Estimates, from a fitted model

ML-estimated volume per atom [Å³]
LuInS2O = 19.04
monoclinic RuH4C5I2O7 (P2_1/c) = 15.78
CsB0.05Yb0.95S2 = 28.3
Ta3Se4 = 21.2
KSr2Pr3O7 = 16.77
Pb0.85Sr0.15Zr0.475Ti0.525O3 = 13.45
SrMg2As2O8 = 12.95
ErAgS2O8 = 12.88
Cs4CdMg3F12 = 16.34
LiErP2S6 = 20.9
CsH2ClO5 = 14.90
SrDy2MnO5 = 13.67
K2Rb2IrO4 = 19.83
Ce2P3Cu = 21.2
Ba2Fe5Se2O4F5 = 15.55
Ca5Cd2As6 = 24.4
orthorhombic Sr2Ga2O5 (Ima2) = 13.77
MgAsH4ClO3 = 12.31
C4I13Na5O16P2 = 24.2
TeS8Cl3 = 26.7
Mn0.07Co0.93PS3 = 19.21
cubic Gd0.03Bi1.97O3 (Ia-3) = 16.71
FeNaC4O4 = 16.01
Sr2Al2Se5 = 26.8